Machine-learning estimates, not calculations

crystal & theory & interfacial work of separation [J/m²] \\
\hline
Sc₂O₃(110)/AlF₃(112̄0) stack & estimated r²SCAN+rVV10 & 1.63 \\